According to ML-r2SCAN meta-GGA, BaLa on amorphous HfO2 with 4.5 O/nm² between them (remark: a learned potential made the glass) has a work of separation W<sub>sep</sub> without relaxation of 3.07 J/m². According to ML-r2SCAN meta-GGA, a film of crystalline Ta<sub>3</sub>Al on a-ZrO<sub>2</sub> (remark: a learned potential made the glass) has a work of separation W<sub>sep</sub> without relaxation of 3.55 J/m². According to ML-r2SCAN meta-GGA, a film of crystalline IrNi on a-ZrO<sub>2</sub> (remark: a learned potential made the glass) has a work of separation W<sub>sep</sub> without relaxation of 1.62 J/m². According to ML-r2SCAN meta-GGA, a film of largely disordered BeTi on a-Al<sub>2</sub>O<sub>3</sub> (remark: a learned potential made the glass) has a work of separation W<sub>sep</sub> without relaxation of 4.01 J/m². At the ML-r2SCAN meta-GGA level, a film of GaZn on a-ZrO<sub>2</sub>, interfacial oxygen 4.5 nm⁻² (remark: a learned potential made the glass) shows a work of separation W<sub>sep</sub> without relaxation of 2.89 J/m². According to ML-r2SCAN meta-GGA, a film of NbAl on a-HfO<sub>2</sub> (remark: a learned potential made the glass) has a work of separation W<sub>sep</sub> without relaxation of 2.14 J/m². At the ML-r2SCAN meta-GGA level, a film of Pt<sub>3</sub>Ga on a-SiO<sub>2</sub> (remark: a learned potential made the glass) shows a work of separation W<sub>sep</sub> without relaxation of 0.30 J/m². According to ML-r2SCAN meta-GGA, a film of Nb<sub>3</sub>Mg on a-HfSiO<sub>4</sub> (remark: a learned potential made the glass) has a work of separation W<sub>sep</sub> without relaxation of 1.58 J/m². According to ML-r2SCAN meta-GGA, Cu3V on amorphous HfO2 (remark: a learned potential made the glass) has a work of separation W<sub>sep</sub> without relaxation of 1.53 J/m². At the ML-r2SCAN meta-GGA level, a film of TiV on a-Al<sub>2</sub>O<sub>3</sub>, interfacial oxygen 4.5 nm⁻² (remark: a learned potential made the glass) shows a work of separation W<sub>sep</sub> without relaxation of 2.73 J/m². At the ML-r2SCAN meta-GGA level, a film of Zr<sub>3</sub>Ta on a-HfO<sub>2</sub> (remark: a learned potential made the glass) shows a work of separation W<sub>sep</sub> without relaxation of 3.68 J/m². According to ML-r2SCAN meta-GGA, a film of largely disordered Zr<sub>3</sub>Ni on a-ZrO<sub>2</sub> (remark: a learned potential made the glass) has a work of separation W<sub>sep</sub> without relaxation of 4.34 J/m². According to ML-r2SCAN meta-GGA, a film of crystalline Sb on a-ZrO<sub>2</sub> (remark: a learned potential made the glass) has a work of separation W<sub>sep</sub> without relaxation of 0.25 J/m². At the ML-r2SCAN meta-GGA level, crystalline Hf3TaN4 on amorphous Al2O3 with 2 O/nm² between them (remark: a learned potential made the glass) shows a work of separation W<sub>sep</sub> without relaxation of 3.10 J/m². At the ML-r2SCAN meta-GGA level, a film of crystalline Co<sub>3</sub>C on a-HfSiO<sub>4</sub> (remark: a learned potential made the glass) shows a work of separation W<sub>sep</sub> without relaxation of 0.96 J/m². At the ML-r2SCAN meta-GGA level, a film of crystalline Ti<sub>3</sub>Ag on a-Al<sub>2</sub>O<sub>3</sub>, interfacial oxygen 4.5 nm⁻² (remark: a learned potential made the glass) shows a work of separation W<sub>sep</sub> without relaxation of 2.79 J/m². According to ML-r2SCAN meta-GGA, a film of LaPt on a-SiO<sub>2</sub> (remark: a learned potential made the glass) has a work of separation W<sub>sep</sub> without relaxation of 1.87 J/m². According to ML-r2SCAN meta-GGA, CuMo on amorphous HfSiO4 (remark: a learned potential made the glass) has a work of separation W<sub>sep</sub> without relaxation of 0.97 J/m². At the ML-r2SCAN meta-GGA level, a film of Pt<sub>3</sub>Re on a-HfO<sub>2</sub> (remark: a learned potential made the glass) shows a work of separation W<sub>sep</sub> without relaxation of 1.66 J/m². According to ML-r2SCAN meta-GGA, a film of largely disordered Pb<sub>3</sub>Nb on a-ZrO<sub>2</sub> (remark: a learned potential made the glass) has a work of separation W<sub>sep</sub> without relaxation of 0.72 J/m². At the ML-r2SCAN meta-GGA level, a film of crystalline W<sub>3</sub>AlN<sub>4</sub> on a-ZrO<sub>2</sub>, interfacial oxygen 7 nm⁻² (remark: a learned potential made the glass) shows a work of separation W<sub>sep</sub> without relaxation of 4.62 J/m². According to ML-r2SCAN meta-GGA, crystalline Nb3Zr on amorphous Al2O3 (remark: a learned potential made the glass) has a work of separation W<sub>sep</sub> without relaxation of 3.32 J/m². At the ML-r2SCAN meta-GGA level, BaMo on amorphous HfO2 with 4.5 O/nm² between them (remark: a learned potential made the glass) shows a work of separation W<sub>sep</sub> without relaxation of 2.56 J/m². At the ML-r2SCAN meta-GGA level, crystalline IrNi on amorphous HfO2 (remark: a learned potential made the glass) shows a work of separation W<sub>sep</sub> without relaxation of 1.56 J/m². According to ML-r2SCAN meta-GGA, Mo3V on amorphous HfO2 (remark: a learned potential made the glass) has a work of separation W<sub>sep</sub> without relaxation of 2.82 J/m². At the ML-r2SCAN meta-GGA level, a film of crystalline Nb<sub>3</sub>HfC<sub>4</sub> on a-Al<sub>2</sub>O<sub>3</sub> (remark: a learned potential made the glass) shows a work of separation W<sub>sep</sub> without relaxation of 1.28 J/m². At the ML-r2SCAN meta-GGA level, a film of Pt<sub>3</sub>W on a-Al<sub>2</sub>O<sub>3</sub> (remark: a learned potential made the glass) shows a work of separation W<sub>sep</sub> without relaxation of 1.47 J/m². According to ML-r2SCAN meta-GGA, a film of largely disordered Y<sub>3</sub>Al on a-Al<sub>2</sub>O<sub>3</sub>, interfacial oxygen 4.5 nm⁻² (remark: a learned potential made the glass) has a work of separation W<sub>sep</sub> without relaxation of 3.52 J/m². According to ML-r2SCAN meta-GGA, a film of RuOs on a-Al<sub>2</sub>O<sub>3</sub> (remark: a learned potential made the glass) has a work of separation W<sub>sep</sub> without relaxation of 1.69 J/m². According to ML-r2SCAN meta-GGA, In3Ru on amorphous HfSiO4 (remark: a learned potential made the glass) has a work of separation W<sub>sep</sub> without relaxation of 0.30 J/m². According to ML-r2SCAN meta-GGA, a film of Zr<sub>3</sub>Ni on a-Al<sub>2</sub>O<sub>3</sub>, interfacial oxygen 4.5 nm⁻² (remark: a learned potential made the glass) has a work of separation W<sub>sep</sub> without relaxation of 3.02 J/m². At the ML-r2SCAN meta-GGA level, a film of Pb<sub>3</sub>Pt on a-HfO<sub>2</sub>, interfacial oxygen 4.5 nm⁻² (remark: a learned potential made the glass) shows a work of separation W<sub>sep</sub> without relaxation of 2.13 J/m².